Estimates only: a machine-learned model predicted what each named method would give, and no value below is a calculation or measurement. Some random noise has been added.

The value we adopt for the ML-predicted DFT-r2SCAN relaxed separation energy per unit area of HfO2(101) (tetragonal zirconia type) coated with Pd(111), with 0.29 ML of Mn at the boundary (remark: not checked against measurements) is 1.4 J/m2.
The table lists the ML-predicted r2SCAN+rVV10 relaxed film-substrate work of separation for the In(101)-on-TiSi-terminated Mn5Si3-structured Ti5Si3(10-11) interface carrying B at 1/3 monolayer coverage (remark: this method has passed no lab check, and failed one on pairs that react) as about 2.00 J/m2.
The ML-predicted DFT-r2SCAN number for the bulk-to-interface transfer energy (dopant energy at the best interface site minus that in the semiconductor) of In on the Si sublattice where TiPt8 meets Si(110) (remark: an idealized interface) is -2.09 eV.
ML-predicted DFT-HSE06 puts the association energy (isolated defects minus complex) for neutral defects for the Sr<sub>In</sub>–Ni<sub>i</sub> complex in indium phosphide (InP) at 1.4 eV.
Our ML-predicted DFT-HSE06 estimate of the attachment energy (one extra neutral interstitial joining a neutral cluster, positive if bound) for B at an interstitial site bound to a vacancy decorated with three Bi on adjacent substitutional sites in diamond-cubic germanium (Fd-3m, #227) is about 2.9 eV.
